ML-r2SCAN gives Rb4LuScTl2F12 in Cmc21 a m_h* of 4.6 m0. ML-r²SCAN+rVV10 predicts that the ZrSiS/MoSe2 monolayer junction has an energy per unit area to separate the interface into unrelaxed slabs of 0.30 J m-2. ML-r²SCAN+rVV10 gives monolayer GaS on Rh(110) an energy per unit area to separate the interface into unrelaxed slabs of 1.44 J m-2. ML-r²SCAN+rVV10 predicts that glassy bismuth indium zinc zirconium oxide (Bi0.59In0.22Zn0.11Zr0.08O1.485) (remark: a learned potential made the glass) has an elastic modulus of 57 GPa. ML-r²SCAN+rVV10 predicts that CdIn2SiP4 in I-42m (temperature: 300) has a direction-averaged phonon thermal conductivity of the isotopically pure crystal at 300 K from the Boltzmann transport equation with r2SCAN of 18.9 W/mK. ML-r2SCAN gives the (01-18) surface of LiVO2 in R-3m an ionisation energy of 2.98 eV. ML-r²SCAN and r²SCAN+rVV10 gives Hg5Zn7S12 in P21 an ε_inf of 6.59. ML-r²SCAN+rVV10 gives the (100) TaB surface in Fm-3m a work function of 4.36 eV. ML-r2SCAN predicts that the (201) surface of Tb3Zr5B2 in P4/mbm has a work function of 3.28 eV. ML-r²SCAN with HSE06 band edges predicts that Mg3La on Si(111), with Bi segregated at the interface (remark: this method failed a lab check) has an electron barrier height of 0.30 eV. ML-r2SCAN gives MoPt2GeSi2 in Pmc21 a ΔE_f of -0.53 eV atom⁻¹. ML-r2SCAN predicts that Os3Mg on amorphous Al2O3 (remark: a learned potential made the glass; this method failed a lab check) has an effective gate work function φ_m,eff of 3.54 eV.